Values estimated by a neural network for known or invented materials (not calculations)

Calculations on Zn₃WO₆ (C2) with ML-DFT-HSE06 yield a static dielectric constant of 21.0. Calculations on Zn₃AuTa₁₂O₃₂ (P222) with ML-DFT-HSE06 yield a formation energy of -2.62 eV/atom. Calculations on KRbLiVBr₃Cl₃ (P2₁/c) with ML-r2SCAN+U+rVV10 and HSE06 yield a static dielectric constant of 6.8. Calculations on Tl (0001) on ZrSi (210) with ML-r2SCAN+rVV10 (remark: this method failed a lab check) yield a work of separation of 1.27 J/m². Calculations on Au (001) on Zr-ended CaZrO₃ (010) with ML-r2SCAN+rVV10 (remark: this method failed a lab check) yield a work of separation of 1.05 J/m². With ML-DFT-r2SCAN, we obtain for Na₄LaCe₃S₈ (R-3m) a formation energy of -2.10 eV/atom. Calculations on CaAlSnO₄F (C2/c) with ML-DD-RSH-CAM yield an estimated band gap of 7.10 eV. Calculations on Ag₃Ge₂Sn₃P₆ (I-43m) (temperature: 300) with ML-DFT-r2SCAN yield a mean lattice thermal conductivity with one isotope of each element at 300 K by the Boltzmann equation in r2SCAN of 0.81 W/(m K). Calculations on I-42m Cu2ZnGeS4(110) on P63mc PbI2(0001) [4H polytype] with ML-r2SCAN+rVV10 with HSE06 band edges yield a valence offset (film less substrate) of 0.73 eV. Calculations on a VSe₂ contact to single-layer GaS with ML-r2SCAN+rVV10 yield a unrelaxed work of separation of 0.26 J/m². Calculations on Ba6Hf3Nb3V2O22 (Fm-3m) with ML-DFT-r2SCAN yield a formation energy of -3.32 eV/atom. With ML-DFT-r2SCAN, we obtain for Ti4Sb3O2 (P4/mmm) (remark: without LO-TO splitting) a highest zone-center phonon frequency of 507 cm-1. Calculations on 53.2HfO₂-15.6P₂O₅-31.2GeO₂ glass (mol%) with ML-r2SCAN+rVV10 (remark: a learned potential made the glass) yield a formation energy of -2.82 eV/atom. Calculations on the In₀.₇₅Ga₀.₂₅As₀.₄₃₇₅P₀.₅₆₂₅/In₀.₇₅Al₀.₂₅As₀.₅P₀.₅ heterojunction, coherently strained to (001)-oriented InP with ML-HSE06 + SOC (remark: this method failed a lab check) yield an electron barrier from the first layer into the second of 0.26 eV. With ML-DFT-r2SCAN, we obtain for the (001) surface plane of ThReAsO (P4/nmm) a work function of 3.52 eV. Calculations on YNiBeB (Cmcm) with ML-DFT-r2SCAN yield an estimated band gap of 0.00 eV.